# Machine-learning estimates for known or invented materials (not simulated directly)

Crystal  Space group  Theory  Reflectance (633 nm) [%]
orthorhombic YIr2AlSi  Pmn21, No. 31  ML-DFT-r2SCAN  51.6
tetragonal TiVAl6  P4/mmm, No. 123  ML-DFT-r2SCAN  53.1
hexagonal Mg2RhAl  P63/mmc, No. 194  ML-DFT-r2SCAN  51.0
hexagonal Ba2Rh2BiP  P-6m2, No. 187  ML-DFT-r2SCAN  47.3
orthorhombic Ti4RuGe  Cmc21, No. 36  ML-DFT-r2SCAN  56.0
rhombohedral ScPt4CuGa2  R-3m, No. 166  ML-DFT-r2SCAN  54.2
Tb3MgCd2Ag5Sn2  P-3m1  ML-DFT-r2SCAN  55.8
monoclinic Mn3PdGa3  C2/m, No. 12  ML-DFT-r2SCAN  54.8